formula  functional  remark  work of separation (WoS) [J m⁻²]
V₃B₄ (001) on a Si₂N₂O (010) substrate, coincidence cell 4  ML-r²SCAN+rVV10  this method failed a lab check  3.20
NaScO₂ (101̄4) on a rhombohedral InSe (0001) substrate  ML-r²SCAN+rVV10  this method failed a lab check  0.32